- Mg4AsCl5 (R-3): ML-DFT-HSE06 estimated band gap 3.37 eV
- Rb₃KBi₂O₅ (Cm): ML-DFT-HSE06 estimated band gap 3.96 eV